Co2Ge(P2S7)2 (P2/m)
functional: ML-r²SCAN+U
vibrational free energy (200 K): 34.3 meV/atom

Al3O3N (No. 166), C(N) defect
functional: ML-HSE06 hybrid DFT
remark: further charges may be stable
transition level below conduction band (0/-1): 3.01 eV

Bi3(WO6)(BO3) (No. 173)
functional: ML-r2SCAN meta-GGA
largest clamped film e31f: 0.96 C/m²

Rb2InBr5 (No. 107)
functional: ML-r²SCAN+rVV10 shifted to the HSE06 gap
onset of direct absorption at 10 per μm: 4.41 eV

Zr3MnS2 (P-3m1)
functional: ML-r2SCAN meta-GGA
interband ε2 (0.5 eV): 57

RbAlW2O8 (No. 15)
functional: ML-HSE06 hybrid DFT
birefringence: 0.039

LaPdGa2 (No. 63)
functional: ML-r2SCAN meta-GGA
longitudinal sound speed: 4.08 km/s

P2/c ScNbO4(110) on P-31m PbSb2O6(10-12)
functional: ML-r²SCAN+rVV10
interface dipole: -0.50 eV

Sc4MgAu2Ga (No. 166)
functional: ML-r2SCAN meta-GGA
mean interband ε2 from 800 to 2500 nm: 23.3

Ba2Na5NpH2O8 (No. 11)
functional: ML-r2SCAN meta-GGA
distance to the next conduction band of its spin: 0.01 eV

Na2MnO2 (P-3m1)
functional: ML-r²SCAN+U
universal anisotropy index: 0.74

Ba2Ir2Mg3 (R-3m)
functional: ML-r2SCAN meta-GGA
colour CIELAB (L*): 75.9